Estimates from a network trained on simulations for known or invented materials (not first-principles results)

## orthorhombic La2BiCuS5 in Pnma, No. 62
ML-HSE06 results
predicted lowest direct bandgap: 1.88 eV

## CaDy4Cu6S10 in P-1
ML-HSE06 results
remark: 4f levels left out
predicted lowest direct bandgap: 2.56 eV

## orthorhombic Gd3Sc4BC4S4 in Cmcm, No. 63
ML-r²SCAN results
predicted lowest direct bandgap: 0.34 eV

## tetragonal Ba4OF6 in P-42m, No. 111
ML-r2SCAN0 results
predicted lowest direct bandgap: 6.66 eV

## orthorhombic BiAsSe3 in Fdd2, No. 43
ML-HSE06 results
predicted lowest direct bandgap: 1.11 eV

## orthorhombic Be4Te3S in Pmn21, No. 31
ML-HSE06 results
predicted lowest direct bandgap: 3.00 eV

## tetragonal YTlF6 in P4/ncc, No. 130
ML-r2SCAN+rVV10 results
predicted lowest direct bandgap: 3.96 eV

## monoclinic Li5Ag(NbO4)2 in Pm, No. 6
ML-r²SCAN results
predicted lowest direct bandgap: 2.70 eV

## monoclinic Tl3Ca2UO6 in C2/m, No. 12
ML-r2SCAN+rVV10 results
predicted lowest direct bandgap: 1.42 eV

## Tb2O2(TeO3) in Aem2
ML-HSE06+D3 results
remark: 4f levels left out
predicted lowest direct bandgap: 4.57 eV

## PdMgO3 in R-3c
ML-HSE06 results
predicted lowest direct bandgap: 2.43 eV

## rhombohedral YGaO3 in R-3c, No. 167
ML-GW (G0W0@r2SCAN) results
predicted lowest direct bandgap: 6.54 eV

## SrLaSbS5 in Pnma
ML-r²SCAN results
predicted lowest direct bandgap: 1.17 eV

## cubic Fr2RbAs in Pm-3, No. 200
ML-r2SCAN+rVV10 results
predicted lowest direct bandgap: 0.32 eV

## MnSiO3 in R-3
ML-r2SCAN+U results
predicted lowest direct bandgap: 4.25 eV

## cubic NaCaMnH6 in F-43m, No. 216
ML-HSE06 results
predicted lowest direct bandgap: 2.79 eV

## orthorhombic C6H4MnErNO6 in P212121, No. 19
ML-HSE06 results
remark: 4f levels left out
predicted lowest direct bandgap: 3.85 eV

## monoclinic SnZnO3 in P21/m, No. 11
ML-r2SCAN+U results
predicted lowest direct bandgap: 1.94 eV

## monoclinic Y(MoO4)Br in C2/m, No. 12
ML-HSE06 results
predicted lowest direct bandgap: 3.14 eV

## tetragonal BeGa2Se4 in I-4, No. 82
ML-r²SCAN results
predicted lowest direct bandgap: 2.38 eV

## tetragonal In3AlSb4 in I-42m, No. 121
ML-r²SCAN results
predicted lowest direct bandgap: 0.56 eV

## K2SbAsSe2S2 in P2/m
ML-HSE06 results
predicted lowest direct bandgap: 1.84 eV

## Sr2GaVO6 in Fm-3m
ML-r²SCAN results
predicted lowest direct bandgap: 1.83 eV

## trigonal SrBe2N2 in P-3m1, No. 164
ML-r2SCANh results
predicted lowest direct bandgap: 3.16 eV